{"formula": "Zn2Ga4Sb12S23", "sg": "Imm2", "case": "Sn on Sb's site", "xc": "an ML model of the study of a defect (r2SCAN+rVV10, against HSE06's band edges)", "remark": "further charges may be stable", "E_form (mid-gap Fermi level, growth conditions favoring the defect) [eV]": 0.3}
{"formula": "Ag2La2O2SeTe", "sg": "P4mm", "case": "nitrogen incorporated on the oxygen sublattice, growth conditions giving the lowest defect formation energy", "xc": "ML-r2SCAN with HSE06 band edges", "remark": "further charges may be stable", "formation energy ΔE_f with the Fermi level at the center of the bandgap [eV]": 1.8}
{"formula": "Mg2SeTe3Zn2", "sg": "C2", "case": "lithium at an interstitial site, growth conditions giving the lowest defect formation energy", "xc": "ML-r2SCAN+rVV10 with HSE06 band edges", "remark": "further charges may be stable", "formation energy ΔE_f with the Fermi level at the center of the bandgap [eV]": 0.5}
{"formula": "O4SiSn", "sg": "I4_1/a", "case": "hydrogen at an interstitial site", "xc": "an ML model of the study of a defect (r2SCAN, against HSE06's band edges)", "remark": "further charges may be stable", "E_form (mid-gap Fermi level, growth conditions favoring the defect) [eV]": 0.1}
{"formula": "Gd3NO5Si", "sg": "Cmc2_1", "case": "oxygen interstitial", "xc": "an ML model of the study of a defect (r2SCAN, against HSE06's band edges)", "remark": "further charges may be stable", "E_form (mid-gap Fermi level, growth conditions favoring the defect) [eV]": 2.4}
{"formula": "Mg3O5Zn2", "sg": "C2/m", "case": "lithium incorporated on the magnesium sublattice", "xc": "an ML model of the study of a defect (r2SCAN, against HSE06's band edges)", "remark": "further charges may be stable", "E_form (mid-gap Fermi level, growth conditions favoring the defect) [eV]": -0.4}
{"formula": "AlBeO4Y", "sg": "Pnma", "case": "hydrogen at an interstitial site", "xc": "an ML model of the study of a defect (r2SCAN, against HSE06's band edges)", "remark": "further charges may be stable", "E_form (mid-gap Fermi level, growth conditions favoring the defect) [eV]": 1.4}
{"formula": "HfNa2S3", "sg": "C2/m", "case": "sulfur-on-sodium antisite, growth conditions giving the lowest defect formation energy", "xc": "ML-r2SCAN with HSE06 band edges", "remark": "further charges may be stable", "formation energy ΔE_f with the Fermi level at the center of the bandgap [eV]": 1.4}
{"formula": "ErNiSb", "sg": "F-43m", "case": "erbium interstitial, growth conditions giving the lowest defect formation energy", "xc": "ML-r2SCAN+rVV10 with HSE06 band edges", "remark": "further charges may be stable", "formation energy ΔE_f with the Fermi level at the center of the bandgap [eV]": 4.5}
{"formula": "As3In2K3", "sg": "P2_1/m", "case": "zinc incorporated on the indium sublattice, growth conditions giving the lowest defect formation energy", "xc": "ML-r2SCAN+rVV10 with HSE06 band edges", "remark": "further charges may be stable", "formation energy ΔE_f with the Fermi level at the center of the bandgap [eV]": 0.2}
{"formula": "LiCu3HfTe4", "sg": "P-43m", "case": "interstitial H", "xc": "an ML model of the study of a defect (r2SCAN, against HSE06's band edges)", "remark": "further charges may be stable", "E_form (mid-gap Fermi level, growth conditions favoring the defect) [eV]": 1.6}
{"formula": "Be2Se3Si", "sg": "Cc", "case": "rhodium incorporated on the beryllium sublattice, growth conditions giving the lowest defect formation energy", "xc": "ML-r2SCAN with HSE06 band edges", "remark": "further charges may be stable", "formation energy ΔE_f with the Fermi level at the center of the bandgap [eV]": 2.0}
{"formula": "Al3Ga8O20Pr3", "sg": "Pbam", "case": "silver at an interstitial site", "xc": "an ML model of the study of a defect (r2SCAN, against HSE06's band edges, with one trapped carrier's self-interaction removed)", "remark": "further charges may be stable", "E_form (mid-gap Fermi level, growth conditions favoring the defect) [eV]": 3.0}
{"formula": "Sb2SnSr", "sg": "I-42d", "case": "vacancy on the strontium sublattice, growth conditions giving the lowest defect formation energy", "xc": "ML-r2SCAN with HSE06 band edges", "remark": "further charges may be stable", "formation energy ΔE_f with the Fermi level at the center of the bandgap [eV]": 0.5}
{"formula": "Ge", "sg": "Fd-3m", "case": "Sb on Ge's site", "xc": "an ML model of the study of a defect (r2SCAN, against HSE06's band edges)", "remark": "further charges may be stable", "E_form (mid-gap Fermi level, growth conditions favoring the defect) [eV]": 0.6}
{"formula": "AgAl2CuS4", "sg": "I-42m", "case": "hydrogen at an interstitial site, growth conditions giving the lowest defect formation energy", "xc": "ML-r2SCAN with HSE06 band edges", "remark": "further charges may be stable", "formation energy ΔE_f with the Fermi level at the center of the bandgap [eV]": 1.8}
{"formula": "AsLiNa", "sg": "Ima2", "case": "vacancy on the lithium sublattice, growth conditions giving the lowest defect formation energy", "xc": "ML-r2SCAN with HSE06 band edges", "remark": "further charges may be stable", "formation energy ΔE_f with the Fermi level at the center of the bandgap [eV]": 0.4}
{"formula": "CuO8Zr3", "sg": "P2_1/c", "case": "copper-on-zirconium antisite, growth conditions giving the lowest defect formation energy", "xc": "ML-r2SCAN with HSE06 band edges", "remark": "further charges may be stable", "formation energy ΔE_f with the Fermi level at the center of the bandgap [eV]": 2.0}
{"formula": "In4Sn3O12", "sg": "P-1", "case": "interstitial Si", "xc": "an ML model of the study of a defect (r2SCAN, against HSE06's band edges)", "remark": "further charges may be stable", "E_form (mid-gap Fermi level, growth conditions favoring the defect) [eV]": -2.1}
{"formula": "AsAuGe", "sg": "C2", "case": "phosphorus incorporated on the arsenic sublattice, growth conditions giving the lowest defect formation energy", "xc": "ML-r2SCAN with HSE06 band edges", "remark": "further charges may be stable", "formation energy ΔE_f with the Fermi level at the center of the bandgap [eV]": 0.1}
{"formula": "MgTiSb2O8", "sg": "Immm", "case": "Ti vacancy, in the growth that favours it most", "xc": "ML-r2SCAN with HSE06 band edges", "remark": "further charges may be stable", "formation energy ΔE_f with the Fermi level at the center of the bandgap [eV]": 7.6}
{"formula": "As2Cr2Ga2O15Si3", "sg": "C2", "case": "gallium-on-chromium antisite, growth conditions giving the lowest defect formation energy", "xc": "ML-r2SCAN with HSE06 band edges", "remark": "further charges may be stable", "formation energy ΔE_f with the Fermi level at the center of the bandgap [eV]": 0.9}
{"formula": "GaTaO4", "sg": "P2/c", "case": "interstitial Li", "xc": "an ML model of the study of a defect (r2SCAN, against HSE06's band edges, with one trapped carrier's self-interaction removed)", "remark": "further charges may be stable", "E_form (mid-gap Fermi level, growth conditions favoring the defect) [eV]": 0.0}
{"formula": "HfPbSe3", "sg": "Pbam", "case": "lead-on-hafnium antisite, growth conditions giving the lowest defect formation energy", "xc": "ML-r2SCAN with HSE06 band edges", "remark": "further charges may be stable", "formation energy ΔE_f with the Fermi level at the center of the bandgap [eV]": 0.6}
{"formula": "Cu2GeS2Te", "sg": "Imm2", "case": "tungsten incorporated on the copper sublattice", "xc": "an ML model of the study of a defect (r2SCAN, against HSE06's band edges)", "remark": "further charges may be stable", "E_form (mid-gap Fermi level, growth conditions favoring the defect) [eV]": 3.9}
{"formula": "BeMgS2", "sg": "I-42d", "case": "lithium incorporated on the magnesium sublattice, growth conditions giving the lowest defect formation energy", "xc": "ML-r2SCAN with HSE06 band edges", "remark": "further charges may be stable", "formation energy ΔE_f with the Fermi level at the center of the bandgap [eV]": -0.1}
{"formula": "CaTe2Zn", "sg": "Pmc2_1", "case": "tellurium interstitial, growth conditions giving the lowest defect formation energy", "xc": "ML-r2SCAN with HSE06 band edges", "remark": "further charges may be stable", "formation energy ΔE_f with the Fermi level at the center of the bandgap [eV]": 0.8}
{"formula": "AlInTe3", "sg": "Cc", "case": "manganese incorporated on the indium sublattice, growth conditions giving the lowest defect formation energy", "xc": "ML-r2SCAN+rVV10 with HSE06 band edges", "remark": "further charges may be stable", "formation energy ΔE_f with the Fermi level at the center of the bandgap [eV]": 0.1}
{"formula": "MgGeN2 (magnesium germanium nitride)", "sg": "Pna2_1", "case": "carbon incorporated on the nitrogen sublattice, growth conditions giving the lowest defect formation energy", "xc": "ML-r2SCAN with HSE06 band edges", "remark": "further charges may be stable", "formation energy ΔE_f with the Fermi level at the center of the bandgap [eV]": 2.7}
{"formula": "zircon-type praseodymium vanadate", "case": "vacancy on the oxygen sublattice, growth conditions giving the lowest defect formation energy", "xc": "ML-r2SCAN with HSE06 band edges", "remark": "further charges may be stable", "formation energy ΔE_f with the Fermi level at the center of the bandgap [eV]": 0.6}
{"formula": "Cd3ZnTe4", "sg": "I-42m", "case": "Bi on Te's site", "xc": "an ML model of the study of a defect (r2SCAN+rVV10, against HSE06's band edges, with one trapped carrier's self-interaction removed)", "remark": "further charges may be stable", "E_form (mid-gap Fermi level, growth conditions favoring the defect) [eV]": 1.0}
{"formula": "Ba3CaSi2", "sg": "Ibam", "case": "scandium incorporated on the calcium sublattice, growth conditions giving the lowest defect formation energy", "xc": "ML-r2SCAN with HSE06 band edges", "remark": "further charges may be stable", "formation energy ΔE_f with the Fermi level at the center of the bandgap [eV]": -0.1}